Learned estimates of DFT results for real and hypothetical materials (not simulated directly)

indium arsenide (100) contacted by CuGa2 by ML-r2SCAN => interface energy 0.63 J m-2
Lu3NaS2O11 in P-1, no. 2 by ML-r²SCAN and HSE06 => clamped-ion dielectric permittivity ε(∞) 2.96
TaGa3ScSr3O12 in Amm2, no. 38, point defect V(O)[0], O-rich limit by ML-r2SCAN => defect formation energy -0.28 eV
Tl4Al3YSe8(0001) in R-3m, no. 166 by ML-r²SCAN+rVV10 => IP 4.30 eV
Ti4C3Pt in I4/mmm, no. 139 by ML-r2SCAN => enthalpy of formation -0.93 eV per atom
CaSiO3 in P-1, no. 2, point defect Cu(Ca) by ML-DD-RSH-CAM (remark: further charges may be stable) => transition level ε(0/1-) measured from the VBM 5.53 eV
SnRhLa3 in R-3m, no. 166, point defect V(Sn)[0], Sn-rich limit by ML-r2SCAN => defect formation energy 2.78 eV
AuGeP2O8 in C2/m, no. 12 by ML-r2SCAN => mh 5.4 m_e
amorphous Si0.5Ta0.5O1.93As0.21/4H-SiC interface by ML-r²SCAN with hybrid band edges (remark: a learned potential made the glass; this method failed a lab check) => conduction-edge offset (insulator relative to the semiconductor) 0.94 eV
Fe7Sc2Y2P6 in P4/mbm, no. 127 by ML-r2SCAN => enthalpy of formation -0.86 eV per atom
Pnma Ni2Si(101) on P63mc ZnS(10-10) [4H polytype] by ML-r²SCAN+rVV10 with HSE06 band edges (remark: this method failed a lab check) => Ec − EF at the interface 1.62 eV
Cs6TeS2 in P31m by ML-r2SCAN => r2SCAN-calculated ε_inf 3.51
Al2Au4Hf(0001) in R-3m, no. 166 by an ML model of the study of adsorption in HSE06+D4 (starting from r²SCAN's structures) => E_ads(H) from HSE06+D4 0.21 eV
GaBeAgTe3 in Cc, no. 9, point defect H(i) by an ML model of the study of a defect (r²SCAN+rVV10, against HSE06's band edges) (remark: further charges may be stable) => formation energy of the defect with the Fermi level at mid-gap, under growth conditions that favour it 1.57 eV
LuMgScSe4 in Imma, at 300 K by ML-r²SCAN+rVV10 => isotopically pure κph 6.1 W/m-K
IrCuIn in Amm2, no. 38 by ML-HSE06 => predicted energy gap 0.00 eV
GaAs0.5625P0.125Sb0.3125/In0.25Al0.75As0.875P0.125 heterostructure, (001) orientation, at the in-plane lattice constant of GaSb by ML-HSE06 with spin–orbit coupling (remark: this method failed a lab check) => valence band lineup (first layer measured from the second layer) 0.61 eV
R-3m antimony(0001) on top of Pm-3m strontium titanate (100) by ML-r²SCAN+rVV10 (remark: this method failed a lab check) => work of separation 0.39 J m-2
Pt2SnO6 in C2/c, no. 15 by ML-HSE06 => clamped-ion dielectric permittivity ε(∞) 5.75
Tm3MgTe2 in Cmmm, no. 65, point defect V(Tm)[0], Tm-rich limit by ML-r2SCAN => defect formation energy 0.84 eV
Fe3CrAg2 in P6_3/mmc, no. 194, Cr_Fe + Fe_Cr antisite pair, charge: 0 by ML-r2SCAN => formation energy of a close antisite pair -0.06 eV
nickel disilicide (111)–1L bismuth oxyiodide interface by ML-r²SCAN+rVV10 with HSE06 band edges (remark: this method failed a lab check) => Ec − EF at the interface -0.25 eV
Cr2CaAs2(103) in I4/mmm, no. 139 by ML-r2SCAN => vacuum work function 3.94 eV
Ca6Se5Te in P-6m2, no. 187 by ML-r²SCAN+rVV10 (remark: without LO-TO splitting) => maximum zone-center phonon frequency (no LO-TO splitting) 258 cm^-1
K2H2S in I4/mmm, S on K's site by ML-r²SCAN with HSE06 band edges (remark: further charges may be stable) => transition level ε(1+/0) measured from the VBM 1.56 eV
Ga2Ca3O6 in I4/mmm, no. 139, point defect H(i) by an ML model of the study of a defect (r²SCAN, against HSE06's band edges) (remark: further charges may be stable) => formation energy of the defect with the Fermi level at mid-gap, under growth conditions that favour it 0.59 eV
β-AlxIn1−xGaO3 (x = 0.5)/β-Ga2O3 heterostructure, (−201) orientation, at the in-plane lattice constant of β-Al1.25In0.5Ga0.25O3 by an ML model of a dielectric-dependent hybrid with spin–orbit coupling (remark: this method failed a lab check) => valence band lineup (first layer measured from the second layer) 0.37 eV
C5H13N3O3 in P-1, no. 2 by ML-r²SCAN+rVV10 => effective mass of electrons 5.5 m_e
Ni3CuO4 in Cmmm, no. 65 by ML-r²SCAN+U+rVV10 => predicted energy gap 0.98 eV
AgInCr4S8 in P3 by ML-HSE06 => predicted energy gap 1.63 eV
Zr in I4/mmm, dilute La solute by ML-r2SCAN => solution enthalpy referenced to the pure solute element 0.68 eV
Ta2Si in P-3m1, no. 164 by ML-r2SCAN => mean linear CTE at 300 K 5.6 ppm/°C